Rough figures, taken from calculations and perturbed at random

zinc-blende InP, 1NN complex of a single N atom replacing P with a single Si atom replacing In
functional: approximate HSE06
binding energy in the neutral charge state: 0.12 eV

m-HfO2, Ti in place of one Hf atom next to Y on the Hf site
functional: approximate HSE06
neutral complex dissociation energy: 0.58 eV

zinc-blende GaAs in F-43m, Si_As-V_As complex
functional: approximate HSE06
remark: v_As can rearrange into a lower defect
binding energy (positive if they attract) (Si_As(-1) + v_As(+1) → Si_As–v_As(0)): 0.42 eV

HfSiO4 in I41/amd, 1NN complex of H at an interstitial site with La substituting for Hf
functional: approximate HSE06
binding energy (positive if they attract) (between neutral defects): 6.21 eV

hexagonal La2O3, N at a site normally held by O paired with a single Zr atom replacing La at nearest-neighbour distance
functional: approximate HSE06
remark: the host may rearrange around N_O(+2)
binding energy of the pair in charge state +3: 0.61 eV

4H-SiC, complex of the V_C defect and N on the C sublattice at nearest-neighbour separation
functional: approximate HSE06
fixed-charge binding energy for N_C(+1) + v_C(+1) → N_C–v_C(+2): -0.73 eV

cubic In2O3, nearest-neighbor pair of interstitial F and Mo at an In site
functional: approximate HSE06
remark: Mo_In–F_i(+2) is lower with its parts further apart; F_i can rearrange into a lower defect
binding energy (positive if they attract) (Mo_In(+3) + F_i(-1) → Mo_In–F_i(+2)): 0.73 eV

HfZrO4 in Pc, La-on-Hf substitution as a nearest neighbour of Sr on the Hf sublattice, an ordered alloy
functional: approximate HSE06
remark: the host may rearrange around La_Hf–Sr_Hf(+2); the host may rearrange around La_Hf(+1); the host may rearrange around Sr_Hf(+1)
binding energy (positive if they attract) (La_Hf(+1) + Sr_Hf(+1) → La_Hf–Sr_Hf(+2)): -0.15 eV

zinc-blende ZnSe, single Se vacancy adjacent to a vacancy left by a missing Zn atom
functional: approximate HSE06
binding energy of the -2 complex: 0.92 eV

CaF2 in Fm-3m, La atom occupying a Ca site beside La on the Ca site
functional: approximate HSE06
binding energy (positive if they attract) (La_Ca(+1) + La_Ca(+1) → La_Ca–La_Ca(+2)): -0.44 eV

diamond, one Si atom in place of a host C atom and Ge at a site normally held by C on neighbouring sites
functional: approximate HSE06
charge-conserving binding energy for Ge_C(0) + Si_C(0) + h⁺ → Ge_C–Si_C(+1): -2.18 eV

zinc-blende SiGe, Sn on the Ge sublattice as a nearest neighbour of the Ge monovacancy, an ordered alloy
functional: approximate HSE06
remark: Sn_Ge–v_Ge(0) can rearrange into a lower defect; Sn_Ge(0) can rearrange into a lower defect; v_Ge(0) can rearrange into a lower defect
complex binding energy, Sn_Ge(0) + v_Ge(0) → Sn_Ge–v_Ge(0): 0.47 eV

wurtzite AlN, H interstitial and C substituting for N on neighbouring sites
functional: approximate HSE06
pair binding energy (C_N(-1) + H_i(-1) → C_N–H_i(-2)): -0.93 eV

h-BN, B monovacancy paired with C substituting for N at nearest-neighbour distance
functional: approximate HSE06
remark: C_N–v_B can rearrange into a lower defect; v_B can rearrange into a lower defect
reaction energy gain for C_N(-1) + v_B(-1) → C_N–v_B(-2): 0.7 eV

2H-MoS2 in P63/mmc, Cl on S's site next to a vacancy of S
functional: approximate HSE06
remark: Cl_S–v_S(+1) has its parts in two layers
binding energy with the Fermi level at the valence band's top: -0.15 eV

alpha-quartz SiO2, first-neighbour pair formed by one N atom in place of a host O atom and substitutional Hf on the Si site
functional: approximate HSE06
complex binding energy for total charge -1: 0.27 eV